Learned estimates of DFT results (not simulated directly)

Mo(110) on Sr-ended SrHfO3(101) (orthorhombic perovskite structure) was studied in ML-r2SCAN+rVV10 with HSE06 band edges, where its electron barrier equals 1.79 eV.
a film of Rh(001) on SrHfO3(001) was studied in ML-r2SCAN+rVV10 with HSE06 band edges, where its electron barrier equals 2.43 eV.
Within ML-r2SCAN+rVV10 with HSE06 band edges, a film of Pd(001) on BaO-terminated BaTiO3(001) is found to have an electron barrier of 1.83 eV.
a film of W(110) on Mg-terminated KMgF3(001) was studied in ML-r2SCAN+rVV10 with HSE06 band edges, where its electron barrier equals 4.29 eV.
Within ML-r2SCAN+rVV10 with HSE06 band edges, a film of V(110) on YTaO4(010) is found to have an electron barrier of 1.23 eV.
a film of Sb(0001) on SrF2(110) was studied in ML-r2SCAN+rVV10 with HSE06 band edges, where its electron barrier equals 5.05 eV.
a film of Bi(0001) on SrO-terminated SrTiO3(001) was studied in ML-r2SCAN+rVV10 with HSE06 band edges, where its electron barrier equals 2.10 eV.
a film of Ir(111) on diamond-type C(111) was studied in ML-r2SCAN+rVV10 with HSE06 band edges, where its electron barrier equals 4.05 eV.